Machine-learning estimates, not calculations

Crystal  Space group  System  Method  Remark  Result
cubic BN  -  Na at a B site paired with S substituting for N  ML-estimated HSE06  shallow levels aren't counted  thermodynamic 0/-1 level above the valence band 1.66 eV
InGaZnO4  P2/m  Sn on In's site next to interstitial Mn, an ordered alloy  ML-predicted HSE06  -  binding energy of the complex formed via Sn_In(+1) + Mn_i(+2) → Sn_In–Mn_i(+3) -0.82 eV
Y3Al5O12  Ia-3d  Ge on interstitial sites in the -2 charge state, garnet  surrogate r2SCAN  -  diffusion barrier 0.85 eV
zinc-blende ZnS  -  Si in place of one Zn atom beside Al at a Zn site  surrogate HSE06  -  binding energy in the neutral charge state 0.23 eV
alpha-SnO  P4/nmm  Fe-on-Sn substitution directly beside substitutional As on the Sn site  estimated HSE06  -  binding energy (attraction positive) for As_Sn(-1) + Fe_Sn(0) → As_Sn–Fe_Sn(-1) 0.18 eV
beta-Si3N4  -  Ca on Si's site next to interstitial H  ML-predicted HSE06  -  binding energy (positive if they attract) (Ca_Si(-2) + H_i(-1) → Ca_Si–H_i(-3)) -0.7 eV
A-La2O3  -  Cl on O's site next to a vacancy of O  surrogate HSE06  -  binding energy (Fermi level at mid-gap) 0.15 eV
bixbyite In2O3  Ia-3  single Y atom replacing In immediately neighbouring a single Nb atom replacing In  ML-predicted HSE06  -  binding energy of the +2 complex 0.13 eV
diamond-cubic Ge  Fd-3m  Zn on Ge's site next to a vacancy of Ge  ML-estimated HSE06  -  reaction energy gain for Zn_Ge(-2) + v_Ge(-1) → Zn_Ge–v_Ge(-3) 0.52 eV
ZrO2  -  interstitial Pt atom, q = +1, monoclinic  estimated r2SCAN  -  migration barrier 2.81 eV
SiGe, ordered as zinc blende (the real alloy is random)  -  O in place of one Ge atom paired with interstitial Si  ML-HSE06  -  stabilization energy of the pair in O_Ge(0) + Si_i(+1) → O_Ge–Si_i(+1) 2.9 eV
CuAu-type InGaAs2  -  nearest-neighbour pair of Na on the Ga sublattice and a single Ag atom replacing In, an ordered alloy  estimated HSE06  -  binding energy with the Fermi level at the valence band's top 0.43 eV
TaC  Fm-3m  Br migration by the vacancy mechanism, rock-salt, on C's site, paired with a vacancy of C  ML-r2SCAN  -  rate-limiting migration barrier 3.66 eV
orthorhombic Si2N2O  -  F_N substitution paired with interstitial O  ML-predicted HSE06  -  charge-neutral pair binding energy 5.4 eV
anatase TiO2  -  Fe_Ti substitutional defect paired with the Co_i defect at nearest-neighbour distance  ML-HSE06  shallow levels aren't counted  E(+2/+1) − E_VBM 1.37 eV
corundum (Al2O3)  -  Cl on O's site next to Sc on Al's site  estimated HSE06  shallow levels aren't counted  -1/-2 charge-state transition energy above the VBM 7.95 eV
2H-WS2  P63/mmc  Si substituting for W adjacent to a vacancy on the S sublattice  estimated HSE06  -  binding energy evaluated at the conduction band's bottom -0.02 eV
β-Ga2O3  -  Si_Ga-Te_O complex  surrogate HSE06  -  binding energy, neutral complex from neutral partners -0.17 eV
zinc-blende AlAs  F-43m  nearest-neighbor pair of the Al vacancy and Ba on the Al site  estimated HSE06  shallow levels aren't counted  transition level above valence band (+1/0) 0.5 eV
monoclinic HfO2  -  copper at a hafnium site paired with iodine at an oxygen site  ML-estimated HSE06  -  complex binding energy for total charge +6 3.74 eV
HfZrO4  Pc  La_Hf substitution next to Li at a Zr site, an ordered alloy  ML-predicted HSE06  shallow levels aren't counted  -1/-2 ionization level above the VBM 1.46 eV
hafnon, HfSiO4  -  interstitial Fe in charge state +4  estimated HSE06  -  migration barrier 0.88 eV
zinc-blende GaP  F-43m  first-neighbour pair formed by substitutional O on the P site and the Cl_i defect  ML-HSE06  -  neutral complex dissociation energy 2.15 eV
diamond cubic silicon  -  interstitial Li atom adjacent to an interstitial vanadium atom  ML-predicted HSE  -  binding energy of the complex for (Li_i–vanadium_i)^{+1} from Li_i^{+1} + vanadium_i^{0} (> 0 is attractive) 0.4 eV
α-quartz SiO2  -  N_O substitutional defect directly beside the Fe_i defect  ML-HSE06  shallow levels aren't counted  thermodynamic charge transition level (+2/+1) from the valence band 0.59 eV
C  Fd-3m  N on C's site next to interstitial vanadium (V, which isn't a vacancy)  estimated HSE  shallow levels aren't counted  ε(2+/1+) − E<sub>v</sub> 0.98 eV
4H-SiC  P63mc  Cu_C-H_i complex  estimated HSE06  -  energy gain upon Cu_C(0) + H_i(+1) → Cu_C–H_i(+1) 1.39 eV
CaF2  Fm-3m  1NN complex of Ti substituting for Ca with La occupying one Ca site  ML-HSE06  -  binding energy (positive if they attract) (La_Ca(0) + Ti_Ca(-1) → La_Ca–Ti_Ca(-1)) 0.64 eV
rock-salt MgO  -  diffusing P interstitials in charge state +5  ML-r2SCAN  -  long-range migration barrier 3.22 eV
wurtzite GaN  P63mc  interstitial Cr next to interstitial Cu  surrogate HSE06  shallow levels aren't counted  +2/+1 ionization level above the VBM 2.11 eV
zinc-blende CdTe  -  C_int [0]  estimated r2SCAN  -  hopping barrier for long-range diffusion 0.67 eV
ZrSiO4  I41/amd  interstitially diffusing S, q = 0, zircon-type  ML-HSE06  -  migration barrier 0.52 eV